Surrogate-model predictions

When the Cu(110)/NiGe(001) interface is calculated with ML-estimated r2SCAN+rVV10, the work of separation is 3.01 J/m². We ran ML-estimated r2SCAN+rVV10 on the GaAs(100)/Cu3VSe4(100) interface and found that its work of separation is 0.94 J/m².